Specification: ML-estimated Knoop hardness of Mg21Pd25, 489 HV
Specification: ML-estimated elastic constant C11 of BaMoF6, 78 GPa
Specification: ML-estimated volume per atom of YbSbS, 24.1 Å³
Specification: ML-estimated modulus of rigidity of La6In2Cu3Pt3O21, 57 GPa